| compound | symmetry | system | method | E_vac − E_F [eV] |
|---|---|---|---|---|
| RbIr4Sb12 | Im-3 | (100) surface | ML-DFT-r2SCAN | 4.39 |
| W6C5 | P63/mcm | (0001) surface | ML-DFT-r2SCAN | 4.53 |